According to ML-r2SCAN meta-GGA, Ni3Zn (I4/mmm) has a real part of the dielectric function at 633 nm of -12.5.